According to ML-HSE06, Na3ErVPO8 (space group P-1) has a formation energy of -2.61 eV/atom.